Surrogate-model predictions

{"compound": "orthorhombic magnesium tetraboride (100) on a cubic indium phosphide (111)B substrate", "method": "ML-predicted r²SCAN+rVV10", "work of separation [J/m²]": 1.3}
{"compound": "P63/mmc Ti3Al(10-10) on C2/c SrGa4O7(100)", "method": "ML-predicted r²SCAN+rVV10", "remark": "this method failed a lab check: work of separation", "work of separation [J/m²]": 3.7}
{"compound": "hexagonal cadmium(0001) on a trigonal calcium metaantimonate (10-12) substrate", "method": "ML-predicted r²SCAN+rVV10", "remark": "this method failed a lab check: work of separation", "work of separation [J/m²]": 1}
{"compound": "body-centered tetragonal indium(101) on a hexagonal SrPd₅(11-21) substrate", "method": "ML-predicted r²SCAN+rVV10", "work of separation [J/m²]": 2.7}
{"compound": "antiperovskite Ti₃AlN(100) on a L12 VIr₃(100) substrate", "method": "ML-predicted r²SCAN+rVV10", "work of separation [J/m²]": 5}
{"compound": "hexagonal tungsten carbide (10-10) on a monoclinic Ga₄GeO₈(001) substrate", "method": "ML-predicted r²SCAN+rVV10", "remark": "this method failed a lab check: work of separation", "work of separation [J/m²]": 1.3}
{"compound": "C15 LuIr₂(111) on a cubic cadmium fluoride (111) substrate", "method": "ML-predicted r²SCAN+rVV10", "remark": "this method failed a lab check: work of separation", "work of separation [J/m²]": 1.9}
{"compound": "hexagonal vanadium aluminum carbide (0001) on a rhombohedral aluminum carbide (0001) substrate", "method": "ML-predicted r²SCAN+rVV10", "remark": "this method failed a lab check: work of separation", "work of separation [J/m²]": 2.4}
{"compound": "thallium(0001)/lanthanum oxyorthosilicate (−101) (X1 oxyorthosilicate structure) stack", "method": "ML-predicted r²SCAN+rVV10", "remark": "this method failed a lab check: a work of adhesion's change between two substrates", "work of separation [J/m²]": 0.5}
{"compound": "platinum(111)/zirconium nitride (110) (rock salt structure) stack", "method": "ML-predicted r²SCAN+rVV10", "remark": "this method has passed no lab check, and failed one on pairs that react", "work of separation [J/m²]": 4}
{"compound": "stannite silver zinc tin sulfide (001) on a cubic ruthenium disulfide (100) substrate", "method": "ML-predicted r²SCAN+rVV10", "work of separation [J/m²]": 0.8}
{"compound": "orthorhombic silver thioarsenate (110) on a wurtz-stannite Cu₂HgSiSe₄(110) substrate", "method": "ML-predicted r²SCAN+rVV10", "work of separation [J/m²]": 0.5}